Machine-learning estimates, not calculations

ML-estimated r2SCAN+rVV10 predicts that P4/mmm CoPt(101) on P63/mmc Zn(0001) has a work of separation of 3.3 J/m².

ML-estimated r2SCAN+rVV10 gives P63/mmc Cd(10-10) on F-43m GaAs(110) (remark: this method failed a lab check: work of separation) a work of separation of 0.9 J/m².

ML-estimated r2SCAN+rVV10 predicts that a film of YH2(110) on Si2N2O(110) (remark: this method failed a lab check: work of separation) has a work of separation of 2.2 J/m².

ML-estimated r2SCAN+rVV10 gives a film of TaP(101) on InGaP2(001) [zincblende (100)] (remark: this method failed a lab check: work of separation) a work of separation of 1.8 J/m².

ML-estimated r2SCAN+rVV10 predicts that a film of Pd4S(110) on TiSi2(010) (Cmcm) has a work of separation of 4.4 J/m².

ML-estimated r2SCAN+rVV10 predicts that a film of BaMoO3(100) on PrPt2(100) has a work of separation of 2.9 J/m².

ML-estimated r2SCAN+rVV10 gives a film of Al(100) on Pb2OClF(010) (remark: this method failed a lab check: work of separation) a work of separation of 0.4 J/m².

ML-estimated r2SCAN+rVV10 predicts that Pm-3n V3Si(100) on F-43m YNiBi(110) (remark: this method failed a lab check: work of separation) has a work of separation of 2.5 J/m².

ML-estimated r2SCAN+rVV10 gives a film of NbAs(101) on trigonal La2O3(0001) (remark: this method failed a lab check: work of separation) a work of separation of 1.4 J/m².

ML-estimated r2SCAN+rVV10 gives C2/c Nb2O5(001) on C2/c Y2GeO5(20-1) a work of separation of 1.9 J/m².

ML-estimated r2SCAN+rVV10 predicts that a film of Ru(10-10) on ScAl3(110) has a work of separation of 4.1 J/m².

ML-estimated r2SCAN+rVV10 predicts that a film of SrAs(10-10) on Li2Se(110) has a work of separation of 0.8 J/m².